Machine-learning estimates, not calculations

formula & symmetry & system & method & remark & result \\
\hline
rutile titanium(IV) oxide & - & substitutional Mg on the Ti site neighboring substitutional In on the Ti site ($\mathrm{Mg_{Ti}}$–$\mathrm{In_{Ti}}$) & ML-hybrid DFT (HSE06) & shallow levels aren't counted & (-1/-3) level relative to the valence band maximum 0.62 eV \\
monoclinic zirconium oxide & P2$_{1}$/c & interstitial C atom neighboring substitutional W on the Zr site ($\mathrm{C_{i}}$–$\mathrm{W_{Zr}}$) & surrogate hybrid DFT (HSE06) & - & binding energy of the complex (($\mathrm{W_{Zr}}$-$\mathrm{C_{i}}$)[-4] from $\mathrm{W_{Zr}}$[-1] + $\mathrm{C_{i}}$[-2] + e⁻, energy released on pairing) 0.71 eV \\
β-trisilicon tetranitride & P6$_{3}$/m & substitutional Sc on the Si site neighboring substitutional Sc on the Si site ($\mathrm{Sc_{Si}}$–$\mathrm{Sc_{Si}}$) & ML-estimated hybrid DFT (HSE06) & - & binding energy of the complex (p-type limit, E$_{F}$ = E$_{v}$, energy released on pairing) 0.49 eV \\
alpha-quartz silicon(IV) oxide & - & interstitial Cu atom neighboring substitutional Lu on the Si site ($\mathrm{Cu_{i}}$–$\mathrm{Lu_{Si}}$) & ML-estimated hybrid DFT (HSE06) & shallow levels aren't counted & (+1/0) level relative to the valence band maximum 2.6 eV \\
bixbyite indium sesquioxide & - & vacancy on the In sublattice neighboring substitutional Ga on the In site ($\mathrm{V_{In}}$–$\mathrm{Ga_{In}}$) & ML-estimated hybrid DFT (HSE06) & shallow levels aren't counted & (0/-3) level relative to the valence band maximum 2.16 eV \\
rhombohedral perovskite lanthanum aluminum oxide & - & substitutional Ga on the Al site neighboring substitutional As on the Al site ($\mathrm{Ga_{Al}}$–$\mathrm{As_{Al}}$) & ML-predicted hybrid DFT (HSE06) & - & binding energy of the complex (($\mathrm{As_{Al}}$-$\mathrm{Ga_{Al}}$)[0] from $\mathrm{As_{Al}}$[0] + $\mathrm{Ga_{Al}}$[0], energy released on pairing) 0.04 eV \\
aluminium oxide & C2/m & Ge hopping between interstitial positions, θ-phase, q = -2 & estimated DFT (r2SCAN) & - & migration barrier 0.62 eV \\
HfZrO4 & Pc & Fe migration by the interstitial mechanism, ordered ferroelectric, charge +3 & ML-DFT (r2SCAN) & - & migration barrier 2.53 eV \\
germanium oxide & P4$_{2}$/mnm & diffusion of Ge-site Fe via Ge vacancies, rutile, q = -5 & ML-DFT (r2SCAN) & - & migration barrier 2.38 eV \\
ferroelectric orthorhombic hafnium dioxide & - & substitutional Sr on the Hf site neighboring substitutional Al on the Hf site ($\mathrm{Sr_{Hf}}$–$\mathrm{Al_{Hf}}$) & ML-hybrid DFT (HSE06) & shallow levels aren't counted & (0/-1) level relative to the valence band maximum 0.97 eV \\
diamond cubic elemental silicon & Fd-3m & substitutional Pd atom neighboring a substitutional In atom ($\mathrm{Pd_{Si}}$–$\mathrm{In_{Si}}$) & ML-predicted hybrid DFT (HSE06) & - & binding energy of the complex (neutral defects, energy released on pairing) 1.21 eV \\
CaF2 & Fm-3m & C on Ca's site next to a vacancy of Ca & ML-estimated hybrid DFT (HSE06) & - & binding energy of the complex (neutral defects, energy released on pairing) 8.79 eV \\